Estimates for ideal, clean interfaces

formula & theory & remark & interfacial work of separation [J/m^2] \\
\hline
NiAl(110) coating on C-terminated W$_2$C(110) & estimated r2SCAN+rVV10 & this method has passed no lab check, and failed one on pairs that react & 2.6 \\
Fm$\bar{3}$m ThO$_2$(111) on a P4$_2$/mnm ZnSb$_2$O$_6$(101) substrate & estimated r2SCAN+rVV10 & - & 1.1 \\
I4/mmm Gd$_2$BiO$_2$(001) on a Fm$\bar{3}$m HoS(100) substrate & estimated r2SCAN+rVV10 & - & 2 \\
P63/mmc Hf(0001) on Ccce AuSn4(001) & estimated r2SCAN+rVV10 & - & 2.8 \\
I4/mmm Ca4P2O(101) on Pc Ag2ZnSiS4(010) & estimated r2SCAN+rVV10 & - & 1 \\
Cmcm YSi(111) on R-3m KLaS2(0001) & estimated r2SCAN+rVV10 & this method failed a lab check: work of separation & 0.2 \\
Pnma PtSi(101) on a Cmc2$_1$ Cs$_2$Se$_3$(110) substrate & estimated r2SCAN+rVV10 & this method failed a lab check: work of separation & 0.9 \\
P6/mmm AlB$_2$(10$\bar{1}$2) on a P2$_1$/m MoTe$_2$(001) substrate & estimated r2SCAN+rVV10 & - & 0.7 \\